Neural-network predictions for known or invented materials (not simulated directly).

Formula  Symmetry  System  Method  Result
Y2MgIr4Si3  P-4m2  -  ML-DFT (r2SCAN)  hydrostatic bulk modulus 171 GPa
Ag<sub>8</sub>Al<sub>3</sub>  C2/m, #12  -  ML-DFT (r2SCAN)  interband ε2 (1 eV) 13.6
Ca3Ti4Sn  Cmcm  -  ML-DFT (r2SCAN)  unscreened plasma energy of free electrons 1.86 eV
Sc2SiO5  I41/amd  -  ML-DFT (r2SCAN)  density 3.50 g/cm³
NiIr<sub>3</sub>  Pm-3m, #221  -  ML-DFT (r2SCAN)  mean interband ε2 from 800 to 2500 nm 88.7
Sr<sub>11</sub>Ce<sub>4</sub>Ti<sub>2</sub>Te<sub>2</sub>As<sub>14</sub>  P-3m1, #164  -  ML-r2SCAN+rVV10  electron density of states mass 17.2 m_e
PtPb<sub>3</sub>Se<sub>8</sub>  P4<sub>3</sub>32, #212  -  ML-HSE06+D3  net magnetic moment 0.000 μB per atom
ordered Ga<sub>0.5</sub>Al<sub>0.5</sub>F<sub>3</sub>  Fm-3m, #225  -  ML-DFT (r2SCAN)  Debye temperature of the mean phonon frequency 663 K
Li3NbSe2S2  Cmm2  -  ML-r2SCAN+rVV10 and r2SCAN  largest clamped film e31f 0.119 C/m²
Ba2Mg6CuPt  Cmcm  -  ML-DFT (r2SCAN)  magnetisation 0.027 T
YN  P6<sub>3</sub>/mmc, #194  -  ML-DFT (r2SCAN)  hole polaron mass 0.54 m_e
SnYPd<sub>2</sub>Ga<sub>4</sub>  Amm2, #38  -  ML-DFT (r2SCAN)  Poisson ratio 0.309
Cs<sub>10</sub>Ni<sub>2</sub>Po<sub>10</sub>Pd<sub>3</sub>  I4<sub>1</sub>/amd, #141  -  ML-r2SCAN+SOC  conduction spin splitting 0.0 meV
SrLi3Si2Ni4Ag3  Cmmm  -  ML-DFT (r2SCAN)  interband ε2 (1.25 eV) 23.0
CaTa<sub>2</sub>Pt<sub>2</sub>  I4/mmm, #139  -  ML-DFT (r2SCAN)  interband ε2 (1.5 eV) 14.7
Y<sub>7</sub>AlFe<sub>14</sub>Cu<sub>2</sub>H<sub>48</sub>  P-3m1, #164  -  ML-DFT (r2SCAN)  cohesive energy 3.30 eV/atom
Sr<sub>5</sub>GeO<sub>6</sub>  C2/m, #12  (10-1) face, from the bulk band edges  ML-hybrid DFT (HSE06)  electron affinity 0.11 eV
Cd2CoWO6  P32  -  ML-r2SCAN+U and HSE06  strongest infrared line's intensity 1781 km/mol
Ga2CoRh  Pmn21  -  ML-DFT (r2SCAN)  rms Fermi velocity 4.53 ×10⁵ m/s
TiMgO3  P4mm  -  ML-DFT (r2SCAN)  predicted least direct gap with spin-orbit coupling 3.11 eV
Sc<sub>2</sub>Ga<sub>3</sub>CoB<sub>6</sub>O<sub>18</sub>  P2<sub>1</sub>/c, #14  -  ML-r2SCAN shifted to the HSE06 gap+SOC  onset of direct absorption at 1 per μm 4.22 eV
Zn<sub>3</sub>BN<sub>3</sub>  C2, #5  -  ML-DFT (r2SCAN)  hole polaron mass 1.74 m_e
Cu<sub>2</sub>ZrTe<sub>3</sub>  C2/m, #12  (20-1) face  ML-r2SCAN+rVV10  tensile surface stress averaged over directions 0.19 N/m
BNiO3  R3  at 300 K  ML-r2SCAN+U  four phonon percent of heat carrying phonons scattering 3.52